Machine-learning estimates, not calculations

According to ML-predicted HSE06, interstitial Be next to interstitial Ga in beta-Ga2O3 (space group C2/m) has a stabilization energy of the pair in Be_i(+2) + Ga_i(+3) → Be_i–Ga_i(+5) of -1.47 eV.
At the ML-predicted HSE06 level, the nearest-neighbour configuration of the Y_Zr substitutional defect and a single Mn interstitial in HfZrO4 (space group Pc) (an ordered alloy) shows an energy released by the reaction Y_Zr(-1) + Mn_i(-2) → Y_Zr–Mn_i(-3) of -0.06 eV.
At the surrogate HSE06 level, one La atom in place of a host Ga atom next to the Y_Ga substitutional defect in wurtzite GaN shows a binding energy at E_F = the valence band's top of 0 eV.
According to ML-HSE06, the nearest-neighbour pair of Al occupying one Si site and a single O interstitial in α-quartz SiO2 has a binding energy (positive if they attract) (between neutral defects) of 1.67 eV.
According to ML-predicted HSE06, the Li_Zr-Zr_O complex in monoclinic ZrO2 (space group P21/c) has a binding energy evaluated at the host's own trapped hole's level of 3.51 eV.
At the ML-estimated HSE06 level, the Ca_In-W_In pair in bixbyite In2O3 (space group Ia-3) shows a pair binding energy (Ca_In(-1) + W_In(+3) → Ca_In–W_In(+2)) of 1.35 eV.
According to estimated HSE06, In substituting for Si and Ti at a site normally held by Si on neighbouring sites in β-Si3N4 has a binding energy when E_F lies at mid-gap of 0.03 eV.
At the ML-predicted HSE06 level, a complex of a tellurium atom occupying an arsenic site and a Cl_i interstitial in zinc-blende BAs shows a pair binding energy at total charge +2 of -0.42 eV.
At the ML-HSE06 level, the nearest-neighbour configuration of Na at an interstitial site and an interstitial Mn atom in ferroelectric orthorhombic HfO2 shows a binding energy of the pair in charge state +5 of -0.51 eV.
According to ML-predicted HSE06, Ag on Si's site next to Ga on Si's site in silicon has a binding energy in the neutral charge state of 1.33 eV.
According to surrogate HSE06, a complex of a Bi_C substitution and a Mg_Si substitution in 4H-SiC has an energy gain upon Bi_C(+1) + Mg_Si(-2) → Bi_C–Mg_Si(-1) of 1.68 eV.
According to estimated HSE06, an interstitial Fe atom directly beside one Ca atom in place of a host Si atom in orthorhombic Si2N2O has an equilibrium binding energy at the conduction band's bottom of -0.11 eV.